According to an ML model of the study of adsorption in HSE06 (starting from r2SCAN's structures), the Rb2SbSe3(111) surface in Fmmm, No. 69 has an adsorption energy of H by HSE06 of 0.0 eV. According to ML-RPBE, the BaPdBe2(001) surface in Pmma, No. 51 has an adsorption energy of CO by RPBE of -0.9 eV. At the ML-RPBE level, the Ni4Ir5(301) surface in I4/mmm, No. 139 shows an adsorption energy of H by RPBE of -0.4 eV. At the ML-r2SCAN level, the CdTiN2(010) surface in Pmc21, No. 26 shows an adsorption energy of CH3 by r2SCAN of 0.4 eV. According to an ML model of the study of adsorption in HSE06+D4 (starting from r2SCAN's structures), the ScPt7Ge2(111) surface in I4/mmm, No. 139 has an adsorption energy of H by HSE06+D4 of -0.8 eV. At the ML model of the study of adsorption in HSE06+D4 (starting from r2SCAN's structures) level, the YS(10-12) surface in P63/mmc, No. 194 shows an adsorption energy of H by HSE06+D4 of -1.3 eV. At the ML-RPBE level, the V2Ni(110) surface in I4/mcm, No. 140 shows an adsorption energy of O by RPBE of -2.3 eV. At the ML-RPBE level, the YRhSn4(102) surface in I4/mcm, No. 140 shows an adsorption energy of H by RPBE of 0.0 eV. At the ML-RPBE level, the (001) surface of Zr2OsO6 in Pmma shows an adsorption energy of Cl by RPBE of 0.3 eV. According to ML-RPBE, the LaNiCuMg2(112) surface in P4/nmm, No. 129 has an adsorption energy of H by RPBE of -0.6 eV. According to ML-r2SCAN, the (101) surface of Pt3In in I4/mcm has an adsorption energy of NH3 by r2SCAN of -0.9 eV. At the ML model of the study of adsorption in HSE06 (starting from r2SCAN's structures) level, the (301) surface of SrMg2Ag2 in I4/mmm shows an adsorption energy of S by HSE06 of -2.2 eV. According to ML-RPBE, the MnCu8Ni10Os3(114) surface in I4/mmm, No. 139 has an adsorption energy of H by RPBE of -0.5 eV. According to ML-RPBE, the Bi5SbTe4(01-12) surface in R-3m, No. 166 has an adsorption energy of N by RPBE of 1.8 eV. According to ML-r2SCAN, the LaSi2(10-11) surface in P6/mmm, No. 191 has an adsorption energy of NH3 by r2SCAN of -0.7 eV. According to an ML model of the study of adsorption in HSE06 (starting from r2SCAN's structures), the Ba2CrN3(110) surface in Cmce, No. 64 has an adsorption energy of F by HSE06 of -2.4 eV. According to an ML model of the study of adsorption in HSE06+D4 (starting from r2SCAN's structures), the (100) surface of Ni5Zn2 in C2/c has an adsorption energy of H by HSE06+D4 of -0.8 eV. According to ML-RPBE, the Zr4NbN5(310) surface in I4/m, No. 87 has an adsorption energy of S by RPBE of -1.6 eV. At the ML-RPBE level, the ZnFeAl2Cr2O8(110) surface in Imm2, No. 44 shows an adsorption energy of H by RPBE of -0.2 eV. According to ML-r2SCAN, the YZrGe(001) surface in I4/mmm, No. 139 has an adsorption energy of H by r2SCAN of -0.3 eV. At the ML-BEEF-vdW, on RPBE's structures level, the ZrTiAl(001) surface in P4/nmm, No. 129 shows an adsorption energy of CO by BEEF-vdW of -2.3 eV. According to ML-RPBE, the (100) surface of Fe3Sn in Pm-3m has an adsorption energy of O by RPBE of -0.3 eV. According to an ML model of the study of adsorption in HSE06+D4 (starting from r2SCAN's structures), the La2Al3Si7Ni6C(11-1) surface in P2/c, No. 13 has an adsorption energy of H by HSE06+D4 of -0.7 eV. At the ML-r2SCAN level, the Ho5Sb3(11-20) surface in P63/mcm, No. 193 shows an adsorption energy of H by r2SCAN of -1.3 eV. At the ML-r2SCAN level, the Sm2Nb2O7(211) surface in Fd-3m, No. 227 shows an adsorption energy of O by r2SCAN of -2.4 eV. At the ML model of the study of adsorption in HSE06+D4 (starting from r2SCAN's structures) level, the PdBi3(110) surface in Im-3, No. 204 shows an adsorption energy of OH by HSE06+D4 of 0.3 eV. According to ML-RPBE, the (100) surface of CuNbSe5 in P21/m has an adsorption energy of H by RPBE of 0.6 eV. At the ML-r2SCAN level, the Cr3Au5(221) surface in Cmmm, No. 65 shows an adsorption energy of H by r2SCAN of -0.3 eV. At the ML model of the study of adsorption in HSE06+D4 (starting from r2SCAN's structures) level, the (100) surface of TbIr2Si2 in I4/mmm shows an adsorption energy of H by HSE06+D4 of -1.1 eV. According to ML-RPBE, the BaCa2LaPt(211) surface in P4/mmm, No. 123 has an adsorption energy of H by RPBE of -0.6 eV. At the ML model of the study of adsorption in HSE06 (starting from r2SCAN's structures) level, the (111) surface of SnO in Pbca shows an adsorption energy of OH by HSE06 of 0.7 eV. At the ML-RPBE level, the Fe2NbAu2(001) surface in I4/mmm, No. 139 shows an adsorption energy of H by RPBE of 0.2 eV.